Formula  Space group  Case  Method  Remark  Result
amorphous Ga2O3 on InAs  -  -  ML-r2SCAN with hybrid band edges  a learned potential made the glass; this method failed a lab check  electron barrier 1.23 eV
amorphous In0.08Ge0.35Te0.57  -  -  ML-r2SCAN with HSE06's shift  a learned potential made the glass; this method failed a lab check  estimated Tauc gap 0.43 eV
Ra2CoCuP4O14  #14  -  ML-r2SCAN+U  without LO-TO splitting  highest zone-center phonon frequency 1223 cm⁻¹
amorphous B0.65Ge0.35O1.675  -  -  ML-r2SCAN with HSE06's shift  a learned potential made the glass; this method failed a lab check  estimated Tauc gap 6.12 eV
Nb3As2Ir3Rh3  #68  -  ML-r2SCAN+rVV10  -  estimated band gap 0.00 eV
Cd4Ni6PoO12  #4  -  ML-r2SCAN  -  formation energy -1.14 eV per atom
Ga2SSe2  I41md  Zr on Ga's site, in the growth that favours it most  ML-r2SCAN+rVV10 with HSE06 band edges  further charges may be stable  formation energy with Fermi level in mid gap 1.88 eV
monolayer WSi2N4 in contact with In(101)  -  -  ML-r2SCAN+rVV10  -  unrelaxed work of separation 0.32 J/m²
Hf2WRu  P-6  -  ML-r2SCAN  -  shear modulus 75 GPa
GeSiS4  I-4  N on S's site  ML-HSE06  further charges may be stable  transition level above valence band (0/-1) 1.18 eV
crystalline NbPt on amorphous Al2O3 with 4.5 O/nm² between them  -  -  ML-r2SCAN  a learned potential made the glass; this method failed a lab check  effective work function 4.79 eV
SrPd2SnP  #129  (110) facet  ML-RPBE  -  adsorption energy of OOH by RPBE 2.64 eV